Estimates, from a fitted model

# ML-estimated band gap energy [eV]; ML-estimated formation enthalpy [eV atom⁻¹]; ML-estimated Young's modulus E [GPa]; ML-estimated bulk modulus [GPa]; ML-estimated Debye θ [K]
Ba0.12Ca1.88Ti4O9F2 | 3.24 -3.5 159 123 541
AlVGe0.1Te1.9O8 | 2.82 -2.0 95 50 393
Cu2LaO3 | 1.28 -1.9 119 101 338
Co0.4Mn0.6Re2O8 | 2.51 -1.7 55 43.3 261
Ni2Br2O | 2.55 -0.8 46.1 31.8 212
GeSr0.24Pb3.76I4O4 | 2.59 -1.2 31.8 27.0 144
PbZn0.99Mg0.01O3 | 2.14 -1.3 122 155 323
HfVN3 | 1.39 -1.2 198 155 434
CoZr2(SN)2 | 1.27 -1.4 160 127 405
K4PbCl6 | 4.34 -1.9 21.1 16.3 182
P3Pt1.6Au0.4 | 0.60 -0.50 158 169 326
Ba2Sr2P2O | 1.37 -1.7 71 48.7 250
La3SbSe3 | 0.90 -2.0 78 62 228
KAg(VO3)4 | 1.49 -2.1 59 48.6 334
CsAsPbO5 | 2.65 -1.5 65 47.4 250
CaSnO2 | 2.56 -2.4 72 52 310
AlAs0.81Bi0.19 | 1.46 -0.46 92 71 337
Rb4SiO4 | 4.52 -2.3 35.3 37.2 225
Dy6Zn3N4O18 | 3.18 -2.4 124 122 375
Nd2.2Tb0.8WCl3O6 | 3.51 -3.1 123 106 333
ZrPdF6 | 3.43 -3.0 33.6 9.7 252
SrSmNiTe3 | 0.82 -1.3 55 42.3 192
Cd0.62Mg0.38Se [F-43m, cubic] | 2.58 -1.0 42.4 51 200
NaEuV0.92Nb0.08S4 [Ama2, orthorhombic] | 1.19 -1.5 38.6 35.8 225